Predictions of a model fitted to DFT for known or invented materials (not calculations):

With ML-r2SCAN, we obtain for BaSrCaF₂S₂ [#107] an electronic permittivity by r2SCAN of 3.73.
With ML-HSE06, we obtain for Tl₃YSc₂Se₆ [#65] an electronic permittivity of 8.02.
With ML-HSE06, we obtain for MnV₃O₉ [#15] an electronic permittivity of 4.07.
With ML-r2SCAN, we obtain for AgCo(MoO4)2 [C2/m] an electronic permittivity of 5.08.